Machine-learning estimates for possibly hypothetical materials:

Ti3C2Ga2 [R-3m] was studied in ML-DFT-PBEsol, where its incompressibility equals 153 GPa.
Au4HfZn3 [P4/nmm, #129] was studied in ML-DFT-r2SCAN, where its incompressibility equals 136 GPa.
Within ML-DFT-r2SCAN, O5Si2Zn [Pbam, #55] is found to have an incompressibility of 223 GPa.
Within ML-r2SCAN+rVV10, F9GaK3Lu [P2/m, #10] is found to have an incompressibility of 46.1 GPa.